Estimates, from a fitted model

For each compound: ML-estimated index of refraction; ML-estimated total thermal conductivity [W/(m K)]; ML-estimated highest phonon frequency [THz]; ML-estimated energy of formation [eV/at.]; ML-estimated point of fusion [K]
HgLa2O4 = 2.1, 2.2, 18, -2.8, 1794
Mo3Mg5SeO17 = 1.8, 2.7, 31, -2.3, 1288
NdKB2O5 = 1.7, 1.9, 42, -3.0, 1428
Ga1.57Sb0.43Te0.03 = 4.0, 11, 5.9, -0.08, 535
Li4Fe2O5 = 2.1, 5.4, 20, -2.0, 1365
LaKGeO4 = 1.8, 2.1, 23, -2.8, 1701
FeMnNiF7 = 1.6, 2.9, 18, -2.5, 1077
CoCr0.94Mg0.06O2 = 2.5, 6.2, 19, -1.8, 2060